Estimated by a model fitted to DFT

[estimated r2SCAN] 3C-SiC, N–vacancy pair moving on the Si sublattice, charge state +1: migration barrier = 6.79 eV
[ML-HSE06] monoclinic HfO₂, interstitial Li adjacent to interstitial F: binding energy of the complex (neutral defects, energy cost of separating the pair) = 4.83 eV
[ML-predicted HSE06] alpha-GaN, Y at the Ga position adjacent to C at the N position: binding energy of the complex (p-type limit, EF = Ev, energy cost of separating the pair) = 0.85 eV